Machine-learning estimates, not calculations

ML-predicted HSE06 predicts that a Li_i interstitial beside interstitial H in ceria (CeO2) in Fm-3m (remark: shallow levels aren't counted) has a transition level above valence band (+2/+1) of 3.26 eV.
ML-predicted HSE06 predicts that substitutional arsenic on the indium sublattice next to an extra, interstitial copper atom in bixbyite In2O3 has a binding energy (positive if they attract) (As_In(0) + Cu_i(+1) → As_In–Cu_i(+1)) of 0.91 eV.
estimated HSE06 predicts that a complex of In in place of one Hf atom and an extra, interstitial Ni atom in o-HfO2 in Pca21 has a defect-pair binding energy for In_Hf(-1) + Ni_i(+4) → In_Hf–Ni_i(+3) of 1.21 eV.
surrogate HSE06 gives the Al_Hf substitutional defect adjacent to Cu at a site normally held by Zr in HfZrO4 in Pc (an ordered alloy) a neutral-state association energy of 1.24 eV.
ML-estimated HSE06 predicts that a nearest-neighbor pair of a Li_i interstitial and an extra, interstitial Cl atom in baddeleyite (ZrO2) (remark: shallow levels aren't counted) has a distance of the +3/+2 level below the conduction band of 4.88 eV.
estimated HSE06 predicts that a Be interstitial beside Si replacing a Ge atom in germanium has a binding energy (attraction positive) for Si_Ge(0) + Be_i(0) → Si_Ge–Be_i(0) of 0.26 eV.
ML-r2SCAN predicts that As(i), q = +3 in fluorite CaF2 has a long-range migration barrier of 1.83 eV.
estimated HSE06 gives a complex of P in place of one O atom and a Zr atom occupying an Al site in alpha-Al2O3 in R-3c (remark: shallow levels aren't counted) a +5/+4 level relative to the VBM of 0.42 eV.
surrogate HSE06 predicts that a vacancy on the strontium site paired with a Mn_i interstitial in tetragonal SrTiO3 has a binding energy (Fermi level at mid-gap) of 1.4 eV.
ML-estimated HSE06 predicts that the B_Zn-Te_S pair in zinc-blende ZnS in F-43m has a defect-pair binding energy for B_Zn(-1) + Te_S(0) → B_Zn–Te_S(-1) of 0.72 eV.
ML-predicted HSE06 predicts that In on B's site next to S on N's site in c-BN has a binding energy (positive if they attract) (between neutral defects) of -0.39 eV.
estimated r2SCAN gives As_O–V_O pair in charge state +1 in MgO in Fm-3m (rock-salt) a migration barrier of 3.18 eV.
ML-HSE06 gives the F_i defect next to the Al_Mo substitutional defect in bulk 2H-MoS2 (remark: shallow levels aren't counted) a ε(-2/-3) above the valence band maximum of 1.07 eV.
ML-predicted HSE06 predicts that the Ti_Ge-C_i complex in quartz-type GeO2 has a E_B (neutral) of 0.65 eV.
ML-HSE06 gives the Y_In substitutional defect as a nearest neighbour of K substituting for In in zinc-blende InP an equilibrium binding energy at mid-gap of -0.05 eV.
ML-predicted HSE06 gives a C atom occupying a Zr site next to substitutional S on the O sublattice in zircon, ZrSiO4 a defect-pair binding energy for C_Zr(-3) + S_O(0) → C_Zr–S_O(-3) of 1.89 eV.